Surrogate-model predictions.

formula & space group & case & theory & VBM depth below vacuum [eV] \\
\hline
ZnLa2Se4 & R3m & (0001) surface & ML-r²SCAN+rVV10 & 6.0 \\